Within ML-r²SCAN+rVV10, Cu3HfTe3I (R3m) is found to have a shear modulus of 19.6 GPa.

La2YGaS6 (P21/c) was studied in ML-r2SCAN, where its shear modulus equals 32.5 GPa.

Within ML-r²SCAN+U, Cr2Sn2O7 (P-1) is found to have a shear modulus of 99 GPa.

U(Sb2O4)2·2H2O (C2/c) was studied in ML-r²SCAN+rVV10, where its shear modulus equals 19.6 GPa.

Within ML-r2SCAN, Pr3Hf5Zr5BSb3 (P-31m) is found to have a shear modulus of 47.9 GPa.

Y3CSe2 (Immm) was studied in ML-r²SCAN+rVV10, where its shear modulus equals 64 GPa.

Within ML-r2SCAN, Y2Mg3Ag4 (P-3m1) is found to have a shear modulus of 19.4 GPa.

Within ML-r2SCAN, Mo13O33 (C2) is found to have a shear modulus of 55 GPa.